Surrogate-model predictions

With surrogate HSE06, we obtain for Sn on the Ga site adjacent to a vanadium interstitial defect in β-Ga2O3 (remark: shallow levels aren't counted) a transition level above valence band (+3/+2) of 2.77 eV. With ML-predicted HSE06, we obtain for the Y-on-Ga substitution and the Li-on-Ga substitution on neighbouring sites in hexagonal GaN a defect-pair binding energy for Li_Ga(0) + Y_Ga(0) → Li_Ga–Y_Ga(0) of 0.35 eV. With ML-estimated HSE06, we obtain for the Cl_C-Mn_i complex in 3C-SiC a complex binding energy, Cl_C(+1) + Mn_i(0) + e⁻ → Cl_C–Mn_i(0) of 1.01 eV. With ML-HSE06, we obtain for a complex of Cd in place of one Hf atom and Zr on the Hf site in monoclinic HfO2 a charge-neutral pair binding energy of 0.07 eV. Calculations on the first-neighbour pair formed by one Y atom in place of a host Zr atom and Ti occupying one Zr site in zircon, ZrSiO4 with ML-HSE06 (remark: shallow levels aren't counted) yield a transition level for +1/0 relative to the VBM of 0.09 eV. With ML-HSE06, we obtain for substitutional Hf on the Ge site adjacent to the C_i defect in α-quartz GeO2 a pair binding energy at total charge -2 of 1.13 eV. With ML-predicted HSE06, we obtain for a vacancy of Al next to interstitial N in wurtzite AlN (space group P63mc) (remark: shallow levels aren't counted) a thermodynamic charge transition level (-1/-2) from the valence band of 2.98 eV. With ML-HSE06, we obtain for Zn on the Si sublattice in the first coordination shell of one C atom in an interstitial position in beta-Si3N4 (space group P63/m) (remark: shallow levels aren't counted) a (+1/0) level measured from the valence band maximum of 0.63 eV. With estimated r2SCAN, we obtain for Mn atom at an interstitial site [0] in Si2N2O (orthorhombic) a migration barrier of 0.41 eV. Calculations on C on the N sublattice and Na at a site normally held by B side by side in cubic BN with estimated HSE06 yield a binding energy with pair and constituents neutral of 1.86 eV. Calculations on Cr_i^+2 in In2O3 (space group Ia-3) (bixbyite) with estimated r2SCAN yield a kinetic barrier to long-range diffusion of 1.19 eV. With ML-estimated r2SCAN, we obtain for diffusing Hf interstitials carrying total charge +4 in Cu2O (cuprite) a diffusion barrier of 1.14 eV. With surrogate HSE06, we obtain for substitutional Se on the P sublattice beside Ag in place of one In atom in zinc-blende InP (space group F-43m) a complex binding energy for total charge 0 of 0.61 eV. With ML-HSE06, we obtain for one N atom in an interstitial position and a single As vacancy side by side in In0.5Ga0.5As, with In and Ga in alternate (001) planes (the real alloy is mostly random) a binding energy (positive if they attract) (between neutral defects) of 2.1 eV. With ML-predicted HSE06, we obtain for Ag in place of one Zr atom next to Sn on the Zr site in baddeleyite (ZrO2) (remark: shallow levels aren't counted) a 0/-1 ionization level above the VBM of 0.92 eV. With estimated HSE06, we obtain for a missing O atom beside Na at an Y site in cubic Y2O3 (remark: shallow levels aren't counted) a -1/-2 ionization level above the VBM of 5.04 eV. With surrogate HSE06, we obtain for Pd replacing a Si atom paired with Sn replacing a Si atom in silicon a pair binding energy at total charge 0 of 0.24 eV. Calculations on Ca on La's site next to P on La's site in hexagonal La2O3 with surrogate HSE06 (remark: shallow levels aren't counted) yield a transition level above valence band (+3/+2) of 0.54 eV. Calculations on the nearest-neighbour configuration of a single Al vacancy and a single B atom replacing Al in zinc-blende AlAs with surrogate HSE06 yield an association energy for B_Al(0) + v_Al(-3) → B_Al–v_Al(-3) of 0.03 eV. With ML-predicted HSE06, we obtain for vacancy-assisted Se on O sites (with V_O), q = 0 in HfSiO4 (zircon-type) a migration barrier of 4.47 eV. Calculations on interstitial K next to interstitial Li in α-quartz SiO2 with estimated HSE06 yield a binding energy of the neutral pair of 3.83 eV. Calculations on a complex of substitutional La on the Ga sublattice and Ti on the Ga site in zinc-blende GaP with surrogate HSE06 (remark: shallow levels aren't counted) yield a location of ε(+1/0) above the valence band edge of 1.06 eV. With surrogate HSE06, we obtain for a complex of an interstitial Ni atom and K at an interstitial site at nearest-neighbour separation in zinc-blende SiGe (space group F-43m) (an ordered alloy) an equilibrium binding energy at mid-gap of 0.11 eV. With estimated HSE06, we obtain for a nearest-neighbor pair of a Sn atom occupying a Ga site and Ca at a Ga site in zinc-blende GaAs a binding energy for E_F pinned at the conduction band's bottom of 0.26 eV. With surrogate HSE06, we obtain for a Te atom occupying an O site beside N replacing an O atom in rutile SnO2 (space group P42/mnm) an energy gain upon N_O(0) + Te_O(0) → N_O–Te_O(0) of 0.31 eV. Calculations on the Li_Ce-Se_O complex in ceria (CeO2) (space group Fm-3m) with ML-HSE06 (remark: shallow levels aren't counted) yield a CBM-referenced depth of ε(+3/+1) of 2.27 eV. Calculations on a nearest-neighbor pair of a missing O atom and Na substituting for Al in θ-Al2O3 with ML-estimated HSE06 yield a defect-pair binding energy for Na_Al(-2) + v_O(+2) → Na_Al–v_O(0) of 3.59 eV. Calculations on the +1 state of interstitial P atoms in HfZrO4 (space group Pc) (ordered ferroelectric) with ML-r2SCAN yield a kinetic barrier to long-range diffusion of 1.1 eV. Calculations on a vacant Zn site with the Zr-on-Zn substitution as its nearest neighbour in wurtzite ZnO with surrogate HSE06 (remark: shallow levels aren't counted) yield a +1/0 level, VBM-referenced of 0.4 eV. Calculations on a nearest-neighbor pair of Ti on the Cd site and an In_Cd substitution in zinc-blende CdTe (space group F-43m) with ML-HSE06 yield a binding energy with pair and constituents neutral of 0.11 eV. Calculations on an extra Ni atom between lattice sites and one O atom in an interstitial position side by side in diamond-cubic Ge with ML-estimated HSE06 yield a binding energy (positive if they attract) (Ni_i(0) + O_i(0) → Ni_i–O_i(0)) of 0.37 eV. With ML-estimated HSE06, we obtain for As in place of one Zn atom next to an O atom at an interstitial site in zinc-blende ZnSe (remark: shallow levels aren't counted) a 0/-1 thermodynamic level below the CBM of 0.71 eV.